Estimated by a model fitted to DFT

Crystal, Symmetry, System, Functional, Remark, Result
4H-SiC, -, Ti on Si's site next to Zn on C's site, ML-HSE06, shallow levels aren't counted, position of the +1/0 level above the VBM 0.64 eV
polar orthorhombic HfO2, -, As_Hf substitution next to a Sn_Hf substitution, estimated HSE06, shallow levels aren't counted, -3/-5 level relative to the VBM 5.08 eV
beta-Ga2O3, C2/m, C on Ga's site next to S on O's site, ML-HSE06, shallow levels aren't counted, "+3/+1 level, VBM-referenced 1.48 eV"
diamond (C), -, Ga_C substitution paired with the carbon vacancy, ML-estimated HSE06, -, energy gain upon Ga_C(-1) + v_C(-1) → Ga_C–v_C(-2) 5.99 eV